Estimates for ideal, clean interfaces

Pd2Si(0001) with a NiSi2(111) overlayer was studied in ML-r2SCAN+rVV10, where its work per unit area to separate the interface into two free surfaces equals 3.07 J/m2.
Within ML-r2SCAN+rVV10, Pnma TiB(210) on Fm-3m Au(110) is found to have a work per unit area to separate the interface into two free surfaces of 3.16 J/m2.
Within ML-r2SCAN+rVV10, C2/m HgCdO2(11-1) on C2/m Ga2O3(100) is found to have a work per unit area to separate the interface into two free surfaces of 0.75 J/m2.
MoP(10-11) with a V3B4(110) overlayer was studied in ML-r2SCAN+rVV10, where its work per unit area to separate the interface into two free surfaces equals 3.79 J/m2.
Within ML-r2SCAN+rVV10, PbF2(110) with a ZnSe(110) overlayer is found to have a work per unit area to separate the interface into two free surfaces of 0.72 J/m2.
Within ML-r2SCAN+rVV10, P4/mmm MnIr(112) on Cmcm Nb2B3(010) is found to have a work per unit area to separate the interface into two free surfaces of 4.21 J/m2.
Pt2Te3(0001) with a ZrRu(111) overlayer was studied in ML-r2SCAN+rVV10, where its work per unit area to separate the interface into two free surfaces equals 2.33 J/m2.
Fm-3m YSb(100) on R-3m CuRhO2(01-12) was studied in ML-r2SCAN+rVV10 (remark: this method failed a lab check: work of separation), where its work per unit area to separate the interface into two free surfaces equals 1.8 J/m2.
Within ML-r2SCAN+rVV10, TiO(20-1) with a PdGa(110) overlayer is found to have a work per unit area to separate the interface into two free surfaces of 2.3 J/m2.
Cmcm CaAg(001) on R3m InSe(0001) was studied in ML-r2SCAN+rVV10 (remark: this method failed a lab check: work of separation), where its work per unit area to separate the interface into two free surfaces equals 0.99 J/m2.
Y3TaO7(110) with a BaF2(111) overlayer was studied in ML-r2SCAN+rVV10, where its work per unit area to separate the interface into two free surfaces equals 1.04 J/m2.
Within ML-r2SCAN+rVV10, PaIr3(100) with a Re(10-11) overlayer is found to have a work per unit area to separate the interface into two free surfaces of 5.9 J/m2.
Within ML-r2SCAN+rVV10, ThNi2(0001) with a TiH2(101) overlayer is found to have a work per unit area to separate the interface into two free surfaces of 2.95 J/m2.
Ag3AsSe3(11-20) with a Pd3S(001) overlayer was studied in ML-r2SCAN+rVV10 (remark: this method failed a lab check: work of separation), where its work per unit area to separate the interface into two free surfaces equals 1.74 J/m2.
Within ML-r2SCAN+rVV10, F-43m BP(110) on Fm-3m Li2Te(110) is found to have a work per unit area to separate the interface into two free surfaces of 0.84 J/m2.
Within ML-r2SCAN+rVV10, CuAlSe2(110) with a Sr2Ru3O10(10-1) overlayer (remark: this method failed a lab check: work of separation) is found to have a work per unit area to separate the interface into two free surfaces of 1.46 J/m2.
Au(111) with a Ti3O(10-11) overlayer was studied in ML-r2SCAN+rVV10, where its work per unit area to separate the interface into two free surfaces equals 4.05 J/m2.
NiSb(10-11) with a ThGe(100) overlayer was studied in ML-r2SCAN+rVV10, where its work per unit area to separate the interface into two free surfaces equals 2.34 J/m2.
Within ML-r2SCAN+rVV10, GeSb2Te4(0001) with an Ag(111) overlayer (remark: this method failed a lab check: work of separation) is found to have a work per unit area to separate the interface into two free surfaces of 0.82 J/m2.
a Zn(0001)/ruthenium diboride-type RuB2(110) stack was studied in ML-r2SCAN+rVV10 (remark: this method has passed no lab check, and failed one on pairs that react), where its reversible work per unit area to separate the interface into two free surfaces equals 1.94 J/m2.
LaOS(201) with an InP(100) overlayer was studied in ML-r2SCAN+rVV10, where its work per unit area to separate the interface into two free surfaces equals 1.04 J/m2.
Within ML-r2SCAN+rVV10, I4/mmm TaNi2(110) on Pmn21 Cu2MgSiSe4(010) (remark: this method failed a lab check: work of separation) is found to have a work per unit area to separate the interface into two free surfaces of 1.72 J/m2.
Within ML-r2SCAN+rVV10, ZnCl2(110) with a WSi2(110) overlayer (remark: this method failed a lab check: work of separation) is found to have a work per unit area to separate the interface into two free surfaces of 0.97 J/m2.
a Pt(001)/TaN-terminated TaN(10−11) (tungsten carbide type) stack was studied in ML-r2SCAN+rVV10 (remark: this method has passed no lab check, and failed one on pairs that react), where its reversible work per unit area to separate the interface into two free surfaces equals 4.06 J/m2.